Approximate values: calculated results with some random noise added.

According to approximate r2SCAN meta-GGA, the free energy of segregation to grain boundaries for the P impurity in Rh at T = 800 K equals -1.50 eV.
What does approximate r2SCAN meta-GGA give for the free energy of segregation to grain boundaries of the Au impurity in Pt at T = 500 K? about -0.53 eV.
Note that the approximate r2SCAN meta-GGA free energy of segregation to grain boundaries for the Au impurity in Ru at T = 900 K is about -0.72 eV.
For the Ni impurity in Rh at T = 450 K, the free energy of segregation to grain boundaries expected from approximate r2SCAN meta-GGA is -0.14 eV.
Question: For the Br impurity in Au at T = 600 K, what is the free energy of segregation to grain boundaries in approximate r2SCAN meta-GGA? Answer: about -0.49 eV.
In this work, the free energy of segregation to grain boundaries for the La impurity in Mo at T = 900 K at the approximate r2SCAN meta-GGA level is -1.85 eV.
The free energy of segregation to grain boundaries obtained with approximate r2SCAN meta-GGA for O in Au at 550 K is -0.36 eV.
The approximate r2SCAN meta-GGA prediction for the free energy of segregation to grain boundaries of the Re impurity in Ru at T = 800 K is about 0.02 eV.
The short answer is that the approximate r2SCAN meta-GGA free energy of segregation to grain boundaries for the N impurity in Ti at T = 800 K is -0.10 eV.
For the free energy of segregation to grain boundaries of the In impurity in Pt at T = 850 K, approximate r2SCAN meta-GGA yields -0.13 eV.
